formula; theory; remark; predicted band gap Eg including band-tail states [eV]
glassy Si20.5La12.9Al2.5O64.1; ML-r2SCAN meta-GGA; a learned potential made the glass; 4.54